Surrogate-model predictions

According to estimated r²SCAN+rVV10, WSi$_2$(001) deposited on Hf$_2$Si(001) has a work of separation of 4.6 J/m2.
According to estimated r²SCAN+rVV10, Ag$_2$ZnSnS$_4$(001) deposited on LiF(100) has a work of separation of 0.3 J/m2.
At the estimated r²SCAN+rVV10 level, P21/m TaSe3(10-1) on P63/mmc CaIn2P2(0001) (remark: this method failed a lab check: work of separation) shows a work of separation of 0.8 J/m2.
At the estimated r²SCAN+rVV10 level, V(110) on BaWO4(001) (scheelite structure) (remark: this method failed a lab check: a work of adhesion's change between two substrates) shows a work of separation of 1.7 J/m2.
At the estimated r²SCAN+rVV10 level, Rh(100) deposited on KInTe$_2$(110) (remark: this method failed a lab check: work of separation) shows a work of separation of 2.2 J/m2.
According to estimated r²SCAN+rVV10, LaZn(100) deposited on CaGe$_2$O$_5$(100) (remark: this method failed a lab check: work of separation) has a work of separation of 2.8 J/m2.
According to estimated r²SCAN+rVV10, TbZn(111) deposited on Au(100) has a work of separation of 3.2 J/m2.
According to estimated r²SCAN+rVV10, LiC(101) deposited on CaZn$_2$P$_2$(10-11) has a work of separation of 0.9 J/m2.
At the estimated r²SCAN+rVV10 level, I4/mmm TiH2(101) on R-3m Ti8C5(0001) shows a work of separation of 4.1 J/m2.
According to estimated r²SCAN+rVV10, NbGe$_2$(0001) deposited on InP(111)B (remark: this method failed a lab check: work of separation) has a work of separation of 1.8 J/m2.
According to estimated r²SCAN+rVV10, Ca(001) on rock salt-type KBr(110) (remark: this method failed a lab check: a work of adhesion's change between two substrates) has a work of separation of 0.4 J/m2.
At the estimated r²SCAN+rVV10 level, Y$_5$Ge$_3$(0001) deposited on hexagonal NbN(10-10) shows a work of separation of 2.3 J/m2.
At the estimated r²SCAN+rVV10 level, Cu$_3$Al(021) deposited on Ru$_2$Si(001) shows a work of separation of 4 J/m2.
At the estimated r²SCAN+rVV10 level, Nb$_5$N$_6$(10-12) deposited on Ag(111) shows a work of separation of 1.5 J/m2.
At the estimated r²SCAN+rVV10 level, ZrSiS(001) deposited on Cu$_3$TaS$_4$(100) (remark: this method failed a lab check: work of separation) shows a work of separation of 0.6 J/m2.
According to estimated r²SCAN+rVV10, WSe$_2$(0001) deposited on La$_4$Ti$_3$O$_{12}$(0001) has a work of separation of 0.5 J/m2.
According to estimated r²SCAN+rVV10, LiPb(01-12) deposited on ScB$_2$(10-11) has a work of separation of 1.7 J/m2.
According to estimated r²SCAN+rVV10, Cu(100) deposited on Ta$_2$Ni(110) has a work of separation of 4.3 J/m2.
According to estimated r²SCAN+rVV10, PtIn$_2$(111) deposited on LaMg(110) has a work of separation of 2.1 J/m2.
According to estimated r²SCAN+rVV10, Nb(100) deposited on Ni$_3$B(001) has a work of separation of 5.2 J/m2.
According to estimated r²SCAN+rVV10, Cr$_3$C$_2$(001) deposited on orthorhombic BaTiO$_3$(010) (remark: this method failed a lab check: work of separation) has a work of separation of 1.6 J/m2.
According to estimated r²SCAN+rVV10, P-4m2 AlInAs2(001) [zincblende (100)] on P4/nmm LaCuOS(001) has a work of separation of 1.7 J/m2.
At the estimated r²SCAN+rVV10 level, P4/mmm FePd(001) on P-4m2 InGaSb2(001) [zincblende (100)] (remark: this method failed a lab check: work of separation) shows a work of separation of 2.7 J/m2.
According to estimated r²SCAN+rVV10, Pm-3m PrB6(111) on Pm-3m BaMoO3(111) has a work of separation of 3 J/m2.